Surrogate-model predictions

We ran ML-predicted hybrid DFT (HSE06) on Al on the O site next to K on the Al site in α-alumina (R-3c, No. 167) and found that its association energy (neutral defects, positive means attraction) is 8.06 eV.
We ran ML-hybrid DFT (HSE06) on C on the Si site next to Te on the O site in zircon-type hafnium silicate and found that its association energy (neutral defects, positive means attraction) is 2.01 eV.
We ran surrogate hybrid DFT (HSE06) on Li on Al's site next to Si on N's site in wurtzite AlN (P63mc) (remark: shallow levels aren't counted) and found that its ε(2-/3-) − Ev is 4.31 eV.
We ran ML-predicted hybrid DFT (HSE06) on F on the O site next to Mo on the Zr site in baddeleyite (zirconia) and found that its association energy (Fermi level at the host's own trapped hole's level, positive means attraction) is -0.44 eV.
We ran ML-DFT (r2SCAN) on Ca_i diffusion in aluminum arsenide (F-43m, No. 216) (zinc-blende, doubly positive) and found that its migration barrier is 1.53 eV.
We ran surrogate DFT (r2SCAN) on Be_i diffusion in boron arsenide (F-43m, No. 216) (zinc-blende, doubly positive) and found that its migration barrier is 1.32 eV.
We ran surrogate hybrid DFT (HSE06) on a Pt-vacancy complex in carbon (Fd-3m, No. 227) and found that its association energy (neutral defects, positive means attraction) is 8.94 eV.
We ran surrogate hybrid DFT (HSE06) on Ba on Zn's site next to interstitial F in wurtzite ZnO (P63mc) and found that its association energy ((Ba_Zn-F_i)⁺ from Ba_Zn⁰ + F_i⁺, positive means attraction) is 0.49 eV.
When a substitutional Ti dopant next to an interstitial Fe atom in diamond-cubic germanium (Fd-3m, No. 227) is calculated with ML-hybrid DFT (HSE06), the association energy ((Ti_Ge-Fe_i)⁰ from Ti_Ge⁰ + Fe_i⁰, positive means attraction) is 0.27 eV.
We ran surrogate hybrid DFT (HSE06) on La on the Mg site next to an interstitial F atom in B1 magnesium oxide (remark: shallow levels aren't counted) and found that its ε(+/0) − Ev is 0.72 eV.
We ran estimated DFT (r2SCAN) on N_i diffusion in hafnium oxide (Pca21, No. 29) (polar orthorhombic, triply negative) and found that its migration barrier is 1.25 eV.
We ran ML-predicted hybrid DFT (HSE06) on Al on Y's site next to As on O's site in cubic Y2O3 (Ia-3) (remark: shallow levels aren't counted) and found that its ε(2+/+) − Ev is 2.23 eV.